Estimates, from a fitted model

For each compound: ML-estimated c lattice parameter [Å]; ML-estimated volume per atom [Å³]; ML-estimated room-temperature thermal conductivity [W/(m K)]
Fe₂.₉Ge₀.₁N (#182) 5.24 10.4 6.9
MgFe6S6 (P6/mmm) 6.72 16.0 2.6
Nd₅In₃C₄ (#127) 7.80 21 7.1
NdBiAsO (#129) 12.74 23 5.3
Zr₀.₀₉₇Hf₀.₈₇₃Se₂ (#164) 7.34 25 4.2
Cs2PdI1.8Al0.2Br4 (I4/mmm) 10.72 36 0.48
W₀.₆₅₆Ti₀.₁₆₄Nb₀.₂₇₂Al₀.₉₀₈ (#123) 8.96 15.7 17
GdAl3Cu2 (P6/mmm) 5.31 16.8 30
PrFe₀.₀₄Ru₀.₉₆AsO (#129) 8.35 17.5 3.9
ScMgIn (#189) 4.215 23 3.9
DyCo₂B₂C (#139) 9.45 10.8 24
TiMoP₃O₁₁ (#167) 13.52 13.2 4.1
BaCaAs₂ (#189) 6.63 31 1.5
YInCu (#189) 3.839 21 22
Cu₂FeBaTe₄ (#121) 8.20 27 1.5
CaAs2Ni2O8 (R-3) 16.48 11.9 3.4
Ti₀.₈₄Zr₀.₂₂Al₀.₈₄₆Si₀.₀₉₄ (#123) 7.39 16.9 19
Hf₂InRu (#194) 7.16 19.1 21
LaMn₄Al₈ (#139) 5.43 16.0 9
VGaNi (#194) 5.36 13.0 6.5
SrLi₄As₂ (#166) 18.45 19.4 3.6
Dy₂GaCu₅O₂ (#127) 6.23 14.0 18
VCr(PbO₃)₂ (#99) 6.03 13.9 1.5
PdIn₀.₄₅Fe₀.₅₅O₂ (#166) 18.12 12.1 36